Every entry in this file is a machine-learned estimate of what the listed functional would return, not a calculated or measured result. Some random noise has been added.

Modelling a vacancy with one Ge and one Sn on neighbouring lattice sites in silicon with ML-HSE06, one finds that the overall cluster binding energy (all species neutral, positive when more stable than the fully separated parts) is 1.88 eV.
Within the ML-r2SCAN approximation, the segregation energy (energy change on moving the dopant from inside the semiconductor to its most stable interface site) for Sb on a host lattice site at the interface of Si(001) with an overlayer of Ta (remark: an idealized interface) takes the value about -0.5 eV.
In ML-r2SCAN+rVV10, the relaxed work of separation (cost per unit area of detaching the film, with the impurity on the more favourable face) associated with Rh(111) deposited over 8.6e14 C atoms per square centimetre on X1 oxyorthosilicate-type La2SiO5(100) (remark: this method failed a lab check: a work of adhesion's change between two substrates) is about 1.0 J/m².
When a single Ca atom replacing C and F substituting for C side by side in C (Fd-3m) is treated with ML-HSE06, the neutral-pair binding energy (positive when the pair is more stable than its separate neutral parts) is 7.4 eV.
In the case of the O monovacancy with substitutional Cu on the Si site as its nearest neighbour in orthorhombic Si2N2O, the binding energy (separated minus paired, all defects neutral) from ML-HSE06 is about 3.6 eV.
For the Al_i defect adjacent to Cu at a site normally held by Cd in zinc-blende CdTe (remark: all defects neutral), ML-HSE06 gives the defect-defect binding energy as about 1.9 eV.
If ML-r2SCAN is used for the Sb(0001)-on-calcium hexaboride-type YB6(111) interface carrying 12.1 atoms of P per square nanometre (remark: not checked against measurements), the resulting work of adhesion (energy per area to part the interface into relaxed surfaces, leaving the impurity where the energy is lower) is 0.2 J/m².
ML-r2SCAN interfacial dopant segregation energy for the Li (bcc)/Si(001) heterointerface hosting B on a host lattice site (remark: an idealized interface): about -0.98 eV.
Next is the Cd(0001)/Al2O3(100) (β-gallia structure) stack with 10.2 atoms/nm² of B between the layers (remark: not checked against measurements), where ML-r2SCAN puts the relaxed adhesion energy (work per area to split the interface, minimized over which surface keeps the impurity) at about 0.08 J/m².
Estimated segregation energy per dopant atom for the Cr_i defect at an interface site in the NiSi/SiGe(110) stack (remark: an idealized interface) (ML-r2SCAN): about -2.2 eV.
As for a complex of a single H interstitial and the Zn interstitial at nearest-neighbour separation in ZnTe, the pair binding energy (energy of the isolated neutral defects minus that of the neutral pair) with ML-HSE06 comes out at 1.9 eV.
Q: What is the ML-r2SCAN film-substrate work of separation (including relaxation, with the impurity remaining on the surface where it is more stable) for an overlayer of Cd(0001) on ZrO2(111) (baddeleyite structure) with O at 12.8 atoms per nm² at the buried interface (remark: not checked against measurements)? A: about 0.2 J/m2.
Going by ML-r2SCAN+rVV10, the separation energy per unit area (after relaxation, impurity kept on the side that minimizes the energy) for the Cr(110)/bixbyite-type Y2O3(110) boundary decorated with 2.5 N atoms per square nanometre (remark: this method failed a lab check: a work of adhesion's change between two substrates) should be 1.15 J/m².
For a system consisting of Ca(111) on Al-ended Ti2AlC(0001) (211 MAX structure) with 2.1e14 atoms/cm² of C where the two meet (remark: this method has passed no lab check, and failed one on pairs that react), the ML-r2SCAN+rVV10 relaxed interfacial work of separation is 1.9 J/m2.
The ML-HSE06 data give the defect-pair binding energy for one S atom in place of a host Ge atom with the vanadium-on-Ge substitution as its nearest neighbour in germanium (remark: all defects neutral) as about 1.9 eV.
With ML-HSE06, the pairing energy (isolated neutral defects minus neutral pair, positive if bound) for one Li atom in an interstitial position and the Sc_i defect in adjacent positions in the Al2O3 (R-3c) lattice is -0.71 eV.
Here the segregation energy (dopant energy at the best interface site minus that inside the semiconductor) for an interstitial Au atom sitting between the Bi film and the Si(001) surface (remark: an idealized interface) is given by ML-r2SCAN as about -2.2 eV.
Q: What is the ML-r2SCAN dopant segregation energy (positive if the dopant prefers the semiconductor interior to every interface site) for interstitial Zn where VN meets Si(001) (remark: an idealized interface)? A: about -1.7 eV.
